Learned estimates of DFT results for materials that may not exist (not first-principles results).

With ML-r2SCAN, we obtain for C21H16O in P-1 (remark: without LO-TO splitting) a highest-frequency Γ mode without LO–TO splitting of 3210 cm-1.
With ML-r2SCAN, we obtain for La3SiP3S2 in R-3 a mh of 1.25 m_e.
With ML-r²SCAN+rVV10, we obtain for lithiophosphate-structured Li3PO4(010) covered by AgMg(110) (remark: this method failed a lab check) a W_sep of 0.49 J/m².
Calculations on AgBiS2 in Pnma with ML-r2SCAN yield a static k value of 30.5.
Calculations on cobalt tin silicide (Co3SnSi) in P-6m2 with ML-r2SCAN yield an ωp of 3.17 eV.
With ML-r2SCAN, we obtain for a neutral In vacancy (VIn) in YSc5InBi2Sb2 in I-42d (under indium-rich conditions) a defect formation energy of 1.92 eV.
With ML-r2SCAN, we obtain for a-W0.61Al0.23Ni0.16 (remark: a learned potential made the glass) a mass per unit volume of 14.27 g/cc.
With ML-r²SCAN+rVV10, we obtain for a (10-11)-oriented surface of potassium yttrium telluride (K2Y6Te9) in P-62m a work function Φ of 3.54 eV.
With ML-r2SCAN, we obtain for bismuth yttrium sulfide (BiYS3) in Pnnm (remark: without LO-TO splitting) a highest-frequency Γ mode without LO–TO splitting of 323 cm-1.
With ML-r²SCAN with HSE06's shift, we obtain for amorphous Zr45Hf31Al13Si11 oxide (remark: a learned potential made the glass; this method failed a lab check) a predicted Tauc gap of 5.34 eV.
With ML-r²SCAN+rVV10, we obtain for a film of cubic ZnGa2O4(110) on orthorhombic CaSnO3(010) (remark: this method failed a lab check) a W_sep of 1.89 J/m².
With ML-r2SCAN, we obtain for non-crystalline silicon titanium magnesium oxynitride (Ti/(Si+Ti+Mg) = 0.21, Mg/(Si+Ti+Mg) = 0.15, N/(N+O) = 0.1) (remark: a learned potential made the glass) a formation energy E_f of -2.74 eV per atom.
With ML-r2SCAN, we obtain for KNpWO6 in Imma a formation energy from the elements of -2.70 eV per atom.
With ML-r²SCAN+rVV10, we obtain for ScGeBi5Sb in P4/nmm a formation energy from the elements of -0.07 eV per atom.
Calculations on amorphous Sb47Si16Se31S6 with ML-r2SCAN (remark: a learned potential made the glass) yield a static dielectric constant of 19.8.
With ML-r²SCAN with HSE06 band edges, we obtain for 6H-SiC(000-1) with a Pt7Cu overlayer (remark: this method failed a lab check) an Ec − EF at the interface of 0.86 eV.
With ML-r²SCAN+U, we obtain for a (110)-oriented surface of CaCo(SO4)2 in C2/m an ionisation energy of 7.50 eV.
With ML-HSE06 + SOC, we obtain for GaAs0.875P0.125/GaAs0.125P0.875 on GaAs(001) (remark: this method failed a lab check) a valence-band offset (GaAs0.875P0.125 minus GaAs0.125P0.875) of 0.19 eV.
With ML-r²SCAN+rVV10, we obtain for two-layer AgSBr (remark: this method failed a lab check) a work of separation W_sep of 0.275 J/m².
Calculations on Ag2HgO2 in I4/mmm with ML-HSE06 yield a predicted bandgap of 1.24 eV.
With ML-r2SCAN, we obtain for Gd2Fe(SeO3)4 in P21/c a formation energy from the elements of -1.77 eV per atom.
With ML-r2SCAN, we obtain for strontium magnesium arsenide (SrMg2As2) in P-3m1 a G-modulus of 40.4 GPa.
With ML-r²SCAN+rVV10, we obtain for Y2In3N5 in R-3m a predicted bandgap of 1.24 eV.
With ML-r²SCAN with HSE06 band edges, we obtain for 4H-SiC(0001) with a V3Rh overlayer (remark: this method failed a lab check) an Ec − EF at the interface of 1.09 eV.
With ML-r2SCAN, we obtain for a (01-18)-oriented surface of calcium nickel oxide (CaNi4O8) in R-3m an ionisation energy of 5.51 eV.
With ML-r2SCAN, we obtain for the Sm-Cd-Fe-Mo compound Sm4Cd3FeMo8 in Im-3m a G-modulus of 41.3 GPa.
With ML-PBEsol, we obtain for CrB-type tantalum monoboride a G-modulus of 230 GPa.
With ML-r2SCAN, we obtain for the (10-1) surface of Y6GeTe5 in C2/m a r²SCAN adsorption energy of O of -1.48 eV.
With ML-r²SCAN+rVV10, we obtain for rock salt-structured SrO(001) covered by Ta(110) (remark: this method failed a lab check) a W_sep of 1.27 J/m².
With ML-HSE06, we obtain for francium potassium fluoride (FrK5F6) in C2/m a predicted bandgap of 7.61 eV.
With ML-r2SCAN, we obtain for non-crystalline titanium silicon yttrium oxynitride (Si/(Ti+Si+Y) = 0.29, Y/(Ti+Si+Y) = 0.11, N/(N+O) = 0.25) (remark: a learned potential made the glass) a formation energy E_f of -2.52 eV per atom.
Calculations on the Mg-Al-Ga compound Mg4Al2Ga5 in P2/m with ML-r2SCAN yield a predicted bandgap of 0.00 eV.